CuMgFe4O8 (space group P4/nnc)
functional: ML-r2SCAN+U
remark: without LO-TO splitting
top zone-centre optical mode: 696 cm-1

RaCa2Fe3NiF14 (space group Pn-3m)
functional: ML-r²SCAN
CBM effective mass: 7.9 m0

AlAs0.375P0.625/Si0.46875Ge0.53125 on Si0.125Ge0.875(001)
functional: ML-HSE06+SOC
remark: this method failed a lab check
valence band step from Si0.46875Ge0.53125 to AlAs0.375P0.625: -1.01 eV

hexagonal MoB3As5 (space group No. 186), point defect As_i
functional: ML-r2SCAN+rVV10 with HSE06 band edges
remark: further charges may be stable
ε(0/-) − E_v: 0.59 eV

In0.375Al0.25Ga0.375As0.1875Sb0.8125/InxAl1−xAs (x = 0.875) interface, strained to GaSb (001)
functional: ML-HSE06+SOC
remark: this method failed a lab check
conduction band step from In0.375Al0.25Ga0.375As0.1875Sb0.8125 to In0.875Al0.125As: -0.70 eV

monoclinic Ge(TeO3)2 (space group No. 14), point defect N_Te
functional: ML-HSE06
remark: further charges may be stable
ε(0/-) − E_v: 2.09 eV

trigonal BaMg5Bi4 (space group No. 164), point defect Sm_Ba, under the most favorable growth conditions for the defect
functional: ML-r2SCAN+rVV10 with HSE06 band edges
remark: further charges may be stable
formation energy (E_F = E_g/2): 0.00 eV

tetragonal Ba2SrNb9AlRu3 (space group No. 123)
functional: ML-r²SCAN
free-carrier plasma frequency: 3.01 eV

Sr3Hf2O7 (space group I4/mmm)
functional: ML-r2SCANh
high-frequency relative permittivity: 3.73

hexagonal TaSi2(0001)/trigonal Ag2BaS2(0001) interface
functional: ML-r2SCAN+rVV10
remark: this method failed a lab check
ideal work of separation: 1.48 J/m2

orthorhombic KZn2GaO4 (space group No. 31), (110) face
functional: ML-r²SCAN
valence band maximum below the vacuum level: 4.72 eV

P4/mbm Mo3B2(100) on Pm-3m Mg3NF3(100)
functional: ML-r2SCAN+rVV10 with HSE06 band edges
remark: this method failed a lab check
electron Schottky barrier: 2.19 eV

NiP3 on top of Si(001), with segregated Ca
functional: ML-r2SCAN with HSE06 band edges
remark: this method failed a lab check
electron Schottky barrier: 0.11 eV

a-Si0.95Pb0.05O1.418N0.355
functional: ML-r²SCAN
remark: a learned potential made the glass
ε(0): 5.26

triclinic Al16As3P4N9 (space group No. 1), (010) face
functional: an ML model of the study of adsorption in HSE06+D4 (starting from r2SCAN+rVV10's structures)
ΔE_ads of O (HSE06-D4): -0.07 eV

tetragonal Pd2YSi2 (space group No. 127)
functional: ML-r²SCAN
estimated energy gap: 0.00 eV